{"formula": "amorphous S10Ge14Se60Te16", "xc": "ML-r²SCAN", "remark": "a learned potential made the glass", "static relative permittivity ε_r": 10.8}
{"formula": "amorphous B77Ta18Si5 oxide", "xc": "ML-r²SCAN", "remark": "a learned potential made the glass", "static relative permittivity ε_r": 5.82}
{"formula": "amorphous Si40C41N12H7 at 2.690 g/cm³", "xc": "ML-r²SCAN", "remark": "a learned potential made the glass", "static relative permittivity ε_r": 10.3}
{"formula": "a-Si0.69Al0.16P0.15O1.995", "xc": "ML-r²SCAN", "remark": "a learned potential made the glass", "static relative permittivity ε_r": 4.13}
{"formula": "a-Ga0.59Sn0.21Zr0.2O1.705", "xc": "ML-r²SCAN", "remark": "a learned potential made the glass", "static relative permittivity ε_r": 14.2}
{"formula": "a-In0.54Zn0.26Bi0.2O1.37", "xc": "ML-r²SCAN", "remark": "a learned potential made the glass", "static relative permittivity ε_r": 18.1}
{"formula": "a-AlLaHfZrOxNy (Al:La:Hf:Zr = 40:40:13:7, O:N = 78:22)", "xc": "ML-r²SCAN", "remark": "a learned potential made the glass", "static relative permittivity ε_r": 19.0}
{"formula": "a-Si0.81Ta0.19O2.095", "xc": "ML-r²SCAN", "remark": "a learned potential made the glass", "static relative permittivity ε_r": 5.28}
{"formula": "amorphous Mg49In24Pb19Ga8 oxide", "xc": "ML-r²SCAN", "remark": "a learned potential made the glass", "static relative permittivity ε_r": 14.5}
{"formula": "a-Ge20S44Se4Te32", "xc": "ML-r²SCAN", "remark": "a learned potential made the glass", "static relative permittivity ε_r": 11.7}
{"formula": "a-Ge24Se57Te19", "xc": "ML-r²SCAN", "remark": "a learned potential made the glass", "static relative permittivity ε_r": 10.6}
{"formula": "amorphous In71Si13W10Hf6 oxide", "xc": "ML-r²SCAN", "remark": "a learned potential made the glass", "static relative permittivity ε_r": 15.0}
{"formula": "a-Sr0.7Hf0.19Zr0.11O1.3", "xc": "ML-r²SCAN", "remark": "a learned potential made the glass", "static relative permittivity ε_r": 15.0}
{"formula": "a-Ge0.52Al0.23Ga0.17Zn0.08O1.72", "xc": "ML-r²SCAN", "remark": "a learned potential made the glass", "static relative permittivity ε_r": 8.6}
{"formula": "amorphous Hf66Ga34 oxide", "xc": "ML-r²SCAN", "remark": "a learned potential made the glass", "static relative permittivity ε_r": 16.5}
{"formula": "amorphous Si45Sr40B15 oxide", "xc": "ML-r²SCAN", "remark": "a learned potential made the glass", "static relative permittivity ε_r": 8.0}
{"formula": "amorphous Zr93Sr7 oxide", "xc": "ML-r²SCAN", "remark": "a learned potential made the glass", "static relative permittivity ε_r": 23.1}
{"formula": "a-LuMgOxNy (Lu:Mg = 65:35, O:N = 50:50)", "xc": "ML-r²SCAN", "remark": "a learned potential made the glass", "static relative permittivity ε_r": 16.7}
{"formula": "a-Ge29Si36Te35", "xc": "ML-r²SCAN", "remark": "a learned potential made the glass", "static relative permittivity ε_r": 18.0}
{"formula": "a-Si–B–H (16 at.% Si, 56 at.% B and 28 at.% H, ρ = 1.892 g/cm³)", "xc": "ML-r²SCAN", "remark": "a learned potential made the glass", "static relative permittivity ε_r": 11.2}
{"formula": "a-Zr0.69Bi0.31O1.845", "xc": "ML-r²SCAN", "remark": "a learned potential made the glass", "static relative permittivity ε_r": 25.5}
{"formula": "a-Si0.46B0.23P0.18Ba0.13O1.845", "xc": "ML-r²SCAN", "remark": "a learned potential made the glass", "static relative permittivity ε_r": 5.34}
{"formula": "amorphous Al55Cu29La16 oxynitride with 72% N", "xc": "ML-r²SCAN", "remark": "a learned potential made the glass", "static relative permittivity ε_r": 15.2}
{"formula": "a-S21Sb17Se33Ti29", "xc": "ML-r²SCAN", "remark": "a learned potential made the glass", "static relative permittivity ε_r": 26.3}